{"compound": "Zn4SiN4", "space_group": "Pnma", "method": "ML-r2SCAN", "low-frequency dielectric constant": 18.8}
{"compound": "lead hafnium tin oxide Pb₄Hf₃SnO₁₂", "space_group": "R3m, no. 160", "system": "(134̄1) face", "method": "ML-r2SCAN", "surface energy per unit area [J/m²]": 1.13}
{"compound": "In0.5Al0.5As0.5625P0.4375/In0.6875Al0.3125As0.4375P0.5625 on InP(110)", "method": "ML-HSE06 with spin–orbit coupling", "remark": "this method failed a lab check", "CBO (In₀.₆₈₇₅Al₀.₃₁₂₅As₀.₄₃₇₅P₀.₅₆₂₅ relative to In₀.₅Al₀.₅As₀.₅₆₂₅P₀.₄₃₇₅) [eV]": -0.14}
{"compound": "CuIn5S8", "space_group": "Cmc21", "method": "ML-r2SCAN and r2SCAN+rVV10", "low-frequency dielectric constant": 11.7}
{"compound": "In0.6875Ga0.3125As/In0.3125Al0.6875As0.875Sb0.125 on In0.25Ga0.75As(001)", "method": "ML-HSE06 with spin–orbit coupling", "remark": "this method failed a lab check", "VBO (In₀.₆₈₇₅Ga₀.₃₁₂₅As relative to In₀.₃₁₂₅Al₀.₆₈₇₅As₀.₈₇₅Sb₀.₁₂₅) [eV]": 0.22}
{"compound": "La3ZnAlS7", "space_group": "P63", "system": "Ge on Al's site, in the growth that favours it most", "method": "ML-r2SCAN with HSE06 band edges", "remark": "further charges may be stable", "energy of defect formation with the Fermi level at the gap centre [eV]": 0.09}
{"compound": "intermetallic Er₂FeOs₃", "space_group": "P6₃/mmc, no. 194", "method": "ML-r2SCAN", "heat of formation [eV atom⁻¹]": -0.30}
{"compound": "Pa₂La₂Li₄K₄Te₁₁", "space_group": "Cmcm, no. 63", "method": "ML-r2SCAN+rVV10", "electron effective mass [m_e]": 10.5}
{"compound": "cubic SrTiO₃(100)/orthorhombic BaMgF₄(010)", "method": "ML-r2SCAN+rVV10", "remark": "this method failed a lab check", "work of separation per unit area [J/m²]": 0.94}
{"compound": "Pt(001)/Ti₂N(110) interface", "method": "ML-r2SCAN+rVV10", "remark": "this method failed a lab check", "interface separation energy [J/m²]": 4.96}
{"compound": "SiO₂/HfO₂ (amorphous, oxide dipole layer with Ga/V = 50/50, Ga + V dose: 10.9×10¹⁴ atoms/cm²)", "method": "ML-r2SCAN", "remark": "a learned potential made the glass; this method failed a lab check; the HfO2 is largely crystalline", "threshold voltage shift [V]": -0.018}
{"compound": "Ag(001)/Si-ended La₂SiO₅(010) interface", "method": "ML-r2SCAN+rVV10 with HSE06 band edges", "electron barrier height [eV]": 2.30}
{"compound": "marcasite-type NiSb₂(010)/cubic MgAl₂O₄(110) interface", "method": "ML-r2SCAN+rVV10 with HSE06 band edges", "remark": "this method failed a lab check", "electron barrier height [eV]": 3.58}
{"compound": "Mg3Ni6Ga2", "space_group": "Im-3m", "method": "ML-r2SCAN", "ωp [eV]": 3.58}
{"compound": "Mg31ZnO32", "space_group": "Pm-3m", "method": "ML-r2SCAN", "electron effective mass [m_e]": 0.37}
{"compound": "strontium niobium oxide Sr₅Nb₄O₁₅", "space_group": "P3̄m1, no. 164", "method": "ML-r2SCAN", "effective mass of holes [m_e]": 3.4}